Estimates for ideal, clean interfaces

{"compound": "hexagonal Ru(0001)/hexagonal SrPd5(0001) interface", "method": "ML-r2SCAN+rVV10", "work of separation [J/m²]": 4.3}
{"compound": "hexagonal MoC(10-10)/rhombohedral LaCuO2(01-12) interface", "method": "ML-r2SCAN+rVV10", "remark": "this method failed a lab check: work of separation", "work of separation [J/m²]": 1.4}
{"compound": "Ce(111) on TiO2(100) (rutile structure)", "method": "ML-r2SCAN+rVV10", "remark": "this method failed a lab check: a work of adhesion's change between two substrates", "work of separation [J/m²]": 2.3}
{"compound": "Tl(0001) on KMgF3(110) (cubic perovskite structure)", "method": "ML-r2SCAN+rVV10", "remark": "this method failed a lab check: a work of adhesion's change between two substrates", "work of separation [J/m²]": 0.3}